Estimates, from a fitted model

# ML-estimated a-axis lattice constant [Å]; ML-estimated melting point [K]; ML-estimated bulk modulus [GPa]; ML-estimated thermal conductivity [W/(m K)]
cubic GdZn0.96Ga0.04 (Pm-3m) = 3.84 1300 54 12.3
cubic Cs0.7Na0.3NiCl3 (Pm-3m) = 7.5 950 24 0.91
hexagonal NdZrMn (P6/mmm) = 5.75 1200 62 3.49
hexagonal Ba5Ti3O16 (P6_3cm) = 6.4 1600 71 2.00
cubic HfSeO (P2_13) = 5.48 2100 140 3.78
Cs0.93F6Ni1.1V0.9 (Fd-3m) = 10.1 1200 46 1.58
Ba2SbFeO6 (Fm-3m) = 7.7 2000 160 5.0
cubic Pr3FeI3 (I4_132) = 12.3 1200 29 0.70
CaMgBiF (P4/nmm) = 4.38 1300 49 2.26
cubic Dy4ScNi (F-43m) = 12.0 1100 49 0.85
LiZn4O8 (P213) = 6.9 1200 120 3.41
GaCu (Pm-3m) = 3.68 740 100 71
tetragonal Ba2CaCu2(FeO4)2 (I4/mmm) = 3.97 1600 100 3.29
tetragonal Dy2Si2In (P4_2/mnm) = 6.8 1700 80 15.0
trigonal Sc6Hf2O (P-3m1) = 6.18 1700 80 5.7
cubic Au0.93Ru0.07 (Fm-3m) = 7.4 1200 170 59
hexagonal Ti2V3.73Si0.27 (P6_3/mmc) = 5.79 1800 150 8.8
cubic ScTaNb (Im-3m) = 3.44 2000 120 16.9
Al17Fe4Sn6Yb5 (P4/mmm) = 6.4 1200 90 5.9
Ba2TiSnS6 (Fm-3m) = 9.6 1400 60 0.53
EuMg3GeN4 (I41/a) = 7.6 1800 110 5.3
hexagonal ErAlGa (P6/mmm) = 4.24 1600 76 21.9
cubic V2CuP4 (Fd-3m) = 10.0 1500 140 5.1
trigonal CsHf3Cl9 (P-31m) = 7.9 930 22 1.26